* B$_2$Fe$_2$Ni [Cmmm, no. 65], Ni_Fe + Fe_Ni antisite pair, charge: 0: ML-r2SCAN energy cost of swapping two nearby atoms 0.31 eV